Task: estimate the ML-DFT-r2SCAN result for SrCuO₂I [P1̄, #2] (evaluated at temperature T = 300 K).
Answer: isotopically pure lattice thermal conductivity 2.54 W/(m K)

Q: What does ML-DFT-HSE06 give for a C-for-Bi substitution in Hf₂Pd₂InBi [I4̄2d, #122] (remark: further charges may be stable)?
A: The transition level above valence band (0/-1) is 0.08 eV.

Task: estimate the ML-HSE06+SOC result for the junction between AlAs₀.₄₃₇₅P₀.₅₆₂₅ and GaAs₀.₅P₀.₅ on a (001) GaAs substrate (remark: this method failed a lab check).
Answer: electron barrier from the first layer into the second 0.43 eV

Q: What does ML-r2SCANh give for MgZnPtO₄ [P4₁22, #91]?
A: The static permittivity is 8.6.

Q: What does ML-DD-RSH-CAM give for antisite N on the Zn sublattice in Zn₂InPN₄ [I4̄, #82] (remark: further charges may be stable)?
A: The transition level above valence band (0/-1) is 2.60 eV.

Q: What does ML-DFT-HSE06 give for C₁₄H₁₄N₄O₇ [P2₁, #4]?
A: The estimated band gap is 3.05 eV.

Task: estimate the ML-HSE06+SOC result for the junction between In₀.₅Al₀.₅As and AlP₀.₃₇₅Sb₀.₆₂₅ on a (001) InP substrate (remark: this method failed a lab check).
Answer: hole barrier from the first layer into the second -0.31 eV

Q: What does ML-DFT-r2SCAN give for a neutral Mn vacancy in Mn₄Cu₃As₃Pd₂S₁₂ [I4̄, #82] (Mn-rich chemical potentials)?
A: The defect formation energy is 2.70 eV.

Q: What does ML-DFT-r2SCAN give for SmV₂O₆(IO₃) [Pbcm, #57]?
A: The static permittivity is 14.5.

Task: estimate the ML-DFT-r2SCAN result for Ca₂Ni₇Te₉ [Pmm2, #25].
Answer: phonon-limited resistivity at 300 K 78 μΩ cm

Q: What does ML-DFT-r2SCAN give for Mg₆MnN₅ [P6₃/mcm, #193]?
A: The shear modulus is 68 GPa.

Task: estimate the ML-r2SCAN+rVV10 with HSE06 band edges result for ilmenite-type magnesium titanate (101̄4) covered by platinum(111).
Answer: electron barrier 1.90 eV